Rough figures, taken from calculations and perturbed at random

{"formula": "m-HfO2", "case": "substitutional C on the O sublattice paired with a F atom occupying an O site", "xc": "approximate HSE06", "thermodynamic +2/-1 level above the valence band [eV]": 2.37}
{"formula": "3C-SiC", "case": "nitrogen in place of one carbon atom paired with a N_C substitution", "xc": "approximate HSE06", "binding energy (positive if they attract) (between neutral defects) [eV]": -0.16}